Predictions of a model fitted to DFT for real and hypothetical materials (not first-principles results):

| crystal | space group | case | method | remark | result |
|---|---|---|---|---|---|
| interface of β-AlIn₀.₅Ga₀.₅O₃ with β-Al₁.₅In₀.₅O₃ on a (010) β-Al₀.₅In₀.₅GaO₃ substrate | - | - | an ML model of a dielectric-dependent hybrid+SOC | this method failed a lab check | barrier height for electrons going from β-AlIn₀.₅Ga₀.₅O₃ to β-Al₁.₅In₀.₅O₃ 0.7 eV |
| interface of In₀.₈₁₂₅Ga₀.₁₈₇₅As with Al₀.₆₈₇₅Ga₀.₃₁₂₅As₀.₃₁₂₅Sb₀.₆₈₇₅ on a (001) InP substrate | - | - | ML-HSE06+SOC | this method failed a lab check | barrier height for holes going from In₀.₈₁₂₅Ga₀.₁₈₇₅As to Al₀.₆₈₇₅Ga₀.₃₁₂₅As₀.₃₁₂₅Sb₀.₆₈₇₅ -0.2 eV |
| Bi₂₄V₂O₄₁ | P222, no. 16 | vanadium-site Si (Si_V) | an ML model of the study of a defect (r2SCAN, against HSE06's band edges) | further charges may be stable | ΔHf of the defect at EF = E_VBM + Eg/2 in its most favorable growth limit 0.2 eV |
| Cu₃GeO₄ | I4̄2m, no. 121 | - | ML-r²SCAN | without LO-TO splitting | ω_max(Γ) 687 1/cm |
| KBaGdWO₆ | F4̄3m, no. 216 | - | ML-HSE | - | predicted bandgap energy 3.9 eV |
| Bi₂TiO₅(3 0 2) slab | Pnma, no. 62 | from the bulk band edges | ML-HSE | - | ionisation energy 6.6 eV |
| Cs₅U₂Tl₄IAt₈ | Immm, no. 71 | single Cs ↔ U site swap, charge: 0 | ML-r2SCAN+rVV10 | - | ΔE for site exchange of a nearby atom pair 1.5 eV |
| AlGaN₂(010) [Pmc2₁] [wurtzite (10-10)]/ScPO₄(110) [I4₁/amd] interface | - | - | ML-r2SCAN+rVV10 | this method failed a lab check | interface separation energy 0.9 J m-2 |